Surrogate-model predictions

crystal  space group  system  method  remark  ε(2-/3-) − Ev [eV]
monoclinic ordered Hf0.5Zr0.5O2  No. 7  Cu replacing Zr complexed with Sr replacing Hf (CuZr–SrHf), alloy with ordered site occupancy  surrogate HSE06  shallow levels aren't counted  1.71